# Predictions of a model fitted to DFT

Calculations on amorphous Si73Hf19B8 oxide with ML-r²SCAN (remark: a learned potential made the glass) yield a static dielectric constant of 5.26. Calculations on a-Hf0.8Te0.2O2 with ML-r²SCAN (remark: a learned potential made the glass) yield a static dielectric constant of 18.3. With ML-r²SCAN, we obtain for a-Hf0.96Sr0.04O1.96 (remark: a learned potential made the glass) a static dielectric constant of 18.8. Calculations on amorphous Te73Ge10Nb9Al8 oxide with ML-r²SCAN (remark: a learned potential made the glass) yield a static dielectric constant of 19.4. Calculations on amorphous La55Zr24Si21 oxide with ML-r²SCAN (remark: a learned potential made the glass) yield a static dielectric constant of 20.4. With ML-r²SCAN, we obtain for amorphous Nb46Co29Si22Ta3 oxide (remark: a learned potential made the glass) a static dielectric constant of 14.0. Calculations on a-P0.52La0.48O2.02 with ML-r²SCAN (remark: a learned potential made the glass) yield a static dielectric constant of 12.8. Calculations on amorphous Ge25Si21Te19Se35 with ML-r²SCAN (remark: a learned potential made the glass) yield a static dielectric constant of 12.8.